# Learned estimates of DFT results for known or invented materials

[ML-r2SCAN+rVV10] β′-NbRu(111) on a monoclinic Ga4GeO8(20-1) substrate (remark: this method failed a lab check): separation work = 1.86 J/m^2
[an ML model of the study of a defect (r2SCAN, against HSE06's band edges)] monoclinic Ga4SiO8 in C2/m, #12, interstitial magnesium (Mg_{i}) (remark: further charges may be stable): mid-gap defect formation energy in the most favourable chemical-potential limit = 0.01 eV
[ML-r2SCAN+rVV10 with HSE06 band edges] monolayer antimonene on Co(0001) (remark: this method failed a lab check): n-type barrier height = 0.79 eV
[ML-HSE06 hybrid DFT] rhombohedral Ga4SnS8 in R3m, #160: clamped-ion dielectric permittivity ε(∞) = 6.35
[ML-HSE06 hybrid DFT] cubic Ba2HoTaO6 in Fm-3m, #225 (remark: 4f levels left out): estimated bandgap = 5.03 eV
[ML-r2SCAN meta-GGA] AgTiGaO4 in Imma, (211) surface, from the bulk band edges: VBM depth below vacuum = 5.78 eV
[ML-r2SCAN+rVV10] triclinic C28H28N2Ni2O14 in P-1, #2: heat of formation = -0.46 eV atom⁻¹
[ML-r2SCAN+rVV10, without spin-orbit coupling, averaged at 300 K, over all directions] triclinic ordered Rb0.5Na0.5ScSe2 in P-1, #2: average hole effective mass = 0.67 m₀